Rough figures, taken from calculations and perturbed at random

## GeO2 (P3121), interstitial P, q = -1, α-quartz
approximate HSE06 results
remark: In r2SCAN a form with the displaced host atom further from the guest, or the host further rearranged, lies up to 0.3 eV below the lowest compact form
migration barrier (in all three dimensions): 2.39 eV

## InGaAs2 (P-4m2), Fe interstitial carrying total charge +1, ordered zinc-blende, unpaired electrons: 3
approximate r2SCAN results
remark: The search reached its limit of time before it had tried every likely hop, so a lower path is likelier than usual
long-range migration barrier (within the (0 0 1) plane): 0.23 eV

## MoS2, interstitial Al atom with charge +1, bulk 2H
approximate HSE06 results
long-range migration barrier (within the (0 0 1) plane): 0.97 eV

## AlN, La_int in the +3 charge state, wurtzite
approximate r2SCAN results
remark: In r2SCAN a form with the displaced host atom further from the guest, or the host further rearranged, lies up to 1.0 eV below the lowest compact form
migration barrier (within the (0 0 1) plane): 1.36 eV

## HfZrO4 (Pc), Br migration by the interstitial mechanism, ordered ferroelectric, charge +1
approximate r2SCAN results
diffusion barrier (along [0 0 1]): 1.56 eV

## Sc2O3, -3 state of substitutional In on the Sc sublattice diffusing with a Sc vacancy, bixbyite
approximate r2SCAN results
hopping barrier for long-range diffusion (in all three dimensions): 2.5 eV

## HfO2 (P21/c), Be_int, q = +2, monoclinic
approximate HSE06 results
rate-limiting migration barrier (along [0 0 1]): 0.68 eV

## BAs (F-43m), S_As with a neighbouring V_As carrying total charge 0, zinc-blende
approximate r2SCAN results
remark: In r2SCAN the search met a form with two or more host atoms on other elements' sites, 4.0 eV under the path's top; The program warned of excitonic_instability at the lowest form or on the highest hop, so an electronic state may not be the lowest; At the highest saddle the closed shell isn't the lowest electronic state
hopping barrier for long-range diffusion (in all three dimensions): 6.55 eV

## SrTiO3 (I4/mcm), Ru on interstitial sites carrying total charge +1, tetragonal, unpaired electrons: 1
approximate r2SCAN results
remark: The search reached its limit of time before it had tried every likely hop, so a lower path is likelier than usual; The lowest form's or the saddle's largest moves, in the smaller cell and then in HSE06, add up to over 0.8 Å, so HSE06's value is less sure
migration enthalpy (in all three dimensions): 1.83 eV

## Y3Al5O12 (Ia-3d), S on O moving with a neighbouring V_O with charge +2, garnet
approximate r2SCAN results
long-range migration barrier (in all three dimensions): 1.79 eV

## Si, Ge on interstitial sites, q = +2, diamond-cubic
approximate HSE06 results
remark: In r2SCAN, at the highest saddle, a mostly empty level lies below the host's valence edge, so the defect may not quite hold this charge there
migration enthalpy (in all three dimensions): 1.16 eV

## ZrSiO4 (I41/amd), Hf migration by the interstitial mechanism, zircon-type, charge +4
approximate r2SCAN results
rate-limiting migration barrier (along [0 0 1]): 1.09 eV

## TaN (P-6m2), Mg substituting Ta and migrating via a Ta vacancy, WC-type
approximate r2SCAN results
migration enthalpy (within the (0 0 1) plane): 3.37 eV

## YOF, interstitial Ca atoms in the +2 charge state, rhombohedral
approximate r2SCAN results
remark: In r2SCAN the search met a form with two or more host atoms on other elements' sites, 2.2 eV under the path's top
migration barrier (in all three dimensions): 3.77 eV

## SiC, vacancy-assisted Ge on Si sites (with V_Si) with charge 0, 4H, unpaired electrons: 2
approximate HSE06 results
kinetic barrier to long-range diffusion (at least along [2 1 0]): 5.16 eV

## LiTaO3, Zn atom at an interstitial site in the +2 charge state, rhombohedral
approximate r2SCAN results
long-range migration barrier (within the (0 0 1) plane): 2.16 eV